ML estimates for materials that may not exist (not calculations).

crystal & space group & functional & result \\
\hline
C$_{11}$H$_{14}$N$_2$O$_6$S & P2$_1$ & ML-r²SCAN+rVV10 & density 1.58 g/cm³ \\
Nb$_3$Al$_2$In$_{14}$Si$_4$C & P6$_3$/mmc & ML-r2SCAN & daylight through a 10 nm film 13.2 % \\